Machine-learning estimates, not calculations

When the Mn–K complex ($\mathrm{Mn_{i}}$–$\mathrm{K_{i}}$) in ZB gallium arsenide is calculated with surrogate HSE, the complex binding energy (neutral pair from neutral constituents, energy cost of separating the pair) is 0.18 eV.

When the Cl–B complex ($\mathrm{Cl_{N}}$–$\mathrm{B_{N}}$) in h-boron nitride is calculated with surrogate HSE, the complex binding energy ($\mathrm{B_{N}}$ (q = -1) + $\mathrm{Cl_{N}}$ (q = +1) -> ($\mathrm{B_{N}}$-$\mathrm{Cl_{N}}$) (q = 0), energy cost of separating the pair) is 3.04 eV.

We ran ML-HSE on the Cr–K complex ($\mathrm{Cr_{i}}$–$\mathrm{K_{Ca}}$) in calcium fluoride (Fm$\bar{3}$m, cubic) and found that its complex binding energy ($\mathrm{K_{Ca}}$ (q = -1) + $\mathrm{Cr_{i}}$ (q = +3) -> ($\mathrm{K_{Ca}}$-$\mathrm{Cr_{i}}$) (q = +2), energy cost of separating the pair) is 1.77 eV.

When the Li–Be complex ($\mathrm{Li_{i}}$–$\mathrm{Be_{Zn}}$) in wurtzite zinc oxide (P6$_{3}$mc, hexagonal) is calculated with surrogate HSE, the complex binding energy ($\mathrm{Be_{Zn}}$ (q = 0) + $\mathrm{Li_{i}}$ (q = +1) -> ($\mathrm{Be_{Zn}}$-$\mathrm{Li_{i}}$) (q = +1), energy cost of separating the pair) is 0.21 eV.

When the Ca–As complex ($\mathrm{Ca_{Al}}$–$\mathrm{As_{Al}}$) in α-aluminum oxide is calculated with ML-predicted HSE, the complex binding energy (neutral pair from neutral constituents, energy cost of separating the pair) is 3.5 eV.

When the C–Be complex ($\mathrm{C_{Hf}}$–$\mathrm{Be_{Hf}}$) in m-hafnia is calculated with surrogate HSE, the complex binding energy ($\mathrm{Be_{Hf}}$ (q = -2) + $\mathrm{C_{Hf}}$ (q = -4) -> ($\mathrm{Be_{Hf}}$-$\mathrm{C_{Hf}}$) (q = -6), energy cost of separating the pair) is -0.87 eV.

When the Mo–Mo complex ($\mathrm{Mo_{In}}$–$\mathrm{Mo_{In}}$) in bixbyite indium(III) oxide (Ia$\bar{3}$, cubic) is calculated with ML-HSE, the complex binding energy ($\mathrm{Mo_{In}}$ (q = +1) + $\mathrm{Mo_{In}}$ (q = +2) -> ($\mathrm{Mo_{In}}$-$\mathrm{Mo_{In}}$) (q = +3), energy cost of separating the pair) is -0.38 eV.

We ran ML-HSE on the Zn–Mn complex ($\mathrm{Zn_{Ga}}$–$\mathrm{Mn_{In}}$) in IGZO (P2/m, monoclinic) (an ordered alloy) and found that its complex binding energy (Fermi energy at the valence band edge, energy cost of separating the pair) is 0.15 eV.

When F on O's site next to interstitial Fe in alpha-quartz GeO2 (P3121) is calculated with estimated HSE, the complex binding energy ($\mathrm{F_{O}}$ (q = +1) + $\mathrm{Fe_{i}}$ (q = 0) -> ($\mathrm{F_{O}}$-$\mathrm{Fe_{i}}$) (q = +1), energy cost of separating the pair) is 0.85 eV.

When the Si–Ru complex ($\mathrm{Si_{C}}$–$\mathrm{Ru_{C}}$) in diamond (carbon) is calculated with ML-estimated HSE, the complex binding energy ($\mathrm{Ru_{C}}$ (q = +2) + $\mathrm{Si_{C}}$ (q = 0) -> ($\mathrm{Ru_{C}}$-$\mathrm{Si_{C}}$) (q = +2), energy cost of separating the pair) is -0.56 eV.

We ran estimated HSE on the N–B complex ($\mathrm{N_{Si}}$–$\mathrm{B_{C}}$) in 4H-silicon carbide (P6$_{3}$mc, hexagonal) and found that its complex binding energy ($\mathrm{B_{C}}$ (q = 0) + $\mathrm{N_{Si}}$ (q = +1) -> ($\mathrm{B_{C}}$-$\mathrm{N_{Si}}$) (q = +1), energy cost of separating the pair) is 1.67 eV.

When the Sn–Na complex ($\mathrm{Sn_{Ga}}$–$\mathrm{Na_{Ga}}$) in wurtzite gallium nitride is calculated with ML-estimated HSE, the complex binding energy (Fermi energy at mid-gap, energy cost of separating the pair) is 0.91 eV.

When the C–Bi complex ($\mathrm{C_{i}}$–$\mathrm{Bi_{Ge}}$) in α-germanium is calculated with ML-predicted HSE, the complex binding energy ($\mathrm{Bi_{Ge}}$ (q = +1) + $\mathrm{C_{i}}$ (q = -1) + e⁻ -> ($\mathrm{Bi_{Ge}}$-$\mathrm{C_{i}}$) (q = -1), energy cost of separating the pair) is 0.73 eV.

When an oxygen vacancy complexed with rhenium incorporated on the tin sublattice in rutile stannic oxide is calculated with estimated HSE, the complex binding energy ($\mathrm{Re_{Sn}}$ (q = +1) + $\mathrm{Va_{O}}$ (q = +2) -> ($\mathrm{Re_{Sn}}$-$\mathrm{Va_{O}}$) (q = +3), energy cost of separating the pair) is -0.22 eV.

We ran ML-predicted HSE on the Zn–Br complex ($\mathrm{Zn_{Si}}$–$\mathrm{Br_{O}}$) in alpha-quartz silica and found that its complex binding energy ($\mathrm{Br_{O}}$ (q = -1) + $\mathrm{Zn_{Si}}$ (q = -2) -> ($\mathrm{Br_{O}}$-$\mathrm{Zn_{Si}}$) (q = -3), energy cost of separating the pair) is -0.3 eV.

We ran ML-HSE on P on O's site next to Ti on Sc's site in cubic Sc2O3 (Ia-3) and found that its complex binding energy (Fermi energy at mid-gap, energy cost of separating the pair) is 1.12 eV.